Surrogate-model predictions

At the ML-predicted HSE06 hybrid DFT level, a boron–vacancy defect pair (B(In)–Vac(O)) in indium gallium zinc oxide [P2/m, #10] (compositionally ordered alloy) (remark: shallow levels aren't counted) shows a (+2/0) charge transition level above the VBM of 2.89 eV. At the surrogate HSE06 hybrid DFT level, a fluorine–beryllium defect pair (F(O)–Be(i)) in theta-aluminum(III) oxide [C2/m, #12] (remark: shallow levels aren't counted) shows a (+3/+1) charge transition level above the VBM of 4.07 eV.